Formula & Space group & Method & Electron effective mass [m₀] \\
\hline
Ca$_{3}$B$_{12}$SO$_{22}$ & Pmn2$_{1}$ & ML-HSE06 with spin-orbit coupling where it matters, over all directions & 3.5 \\
Cs$_{8}$Cd$_{9}$Te$_{15}$ & Cm & ML-r2SCAN+rVV10 & 0.50 \\
Mg$_{2}$SrZn$_{2}$Se$_{5}$ & Imm2 & ML-r2SCAN+rVV10 & 0.222 \\
KRbMg2In2Br12 & Pnma & ML-r2SCAN+rVV10 & 0.56 \\